{"formula": "Li2MgAs2", "sg": "P63mc, #186", "xc": "ML-HSE06", "estimated band-gap energy [eV]": 0.0}
{"formula": "BaAl3Rh2", "sg": "I4/mcm, #140", "xc": "ML-HSE06", "estimated band-gap energy [eV]": 0.0}
{"formula": "Cu3NiO(AsO4)2", "sg": "P21/c", "xc": "ML-HSE06", "estimated band-gap energy [eV]": 3.5}
{"formula": "C10H10N4O", "sg": "P-1, #2", "xc": "ML-HSE06", "estimated band-gap energy [eV]": 3.7}
{"formula": "RbVO(PO4)", "sg": "P212121", "xc": "ML-HSE06", "estimated band-gap energy [eV]": 4.4}
{"formula": "YCsS2", "sg": "R3m", "xc": "ML-HSE06", "estimated band-gap energy [eV]": 3.1}
{"formula": "Tb4Ti3O12", "sg": "P-1, #2", "xc": "ML-HSE06", "remark": "4f levels left out", "estimated band-gap energy [eV]": 4.6}
{"formula": "C12H6N4O2Zn", "sg": "Pc, #7", "xc": "ML-HSE06", "estimated band-gap energy [eV]": 3.6}
{"formula": "ordered Hf0.5Zr0.5Si", "sg": "I222, #23", "xc": "ML-HSE06", "estimated band-gap energy [eV]": 0.0}
{"formula": "ErCu3S3", "sg": "R-3, #148", "xc": "ML-HSE06", "remark": "4f levels left out", "estimated band-gap energy [eV]": 2.3}
{"formula": "Rb3GaAu2As2", "sg": "R-3c, #167", "xc": "ML-HSE06", "estimated band-gap energy [eV]": 1.6}
{"formula": "C3HF6RbO4S2", "sg": "C2/c, #15", "xc": "ML-HSE06", "estimated band-gap energy [eV]": 7.0}